{"compound": "orthorhombic PtBaSb2", "space_group": "Cmmm", "method": "ML-r2SCAN+rVV10", "absorptive part of the interband relative permittivity at 1 eV": 19.2}
{"compound": "hexagonal Ti3Hg2O8", "space_group": "P6_3mc", "method": "ML-r2SCAN with spin–orbit coupling", "E_g (r2SCAN+SOC) [eV]": 1.98}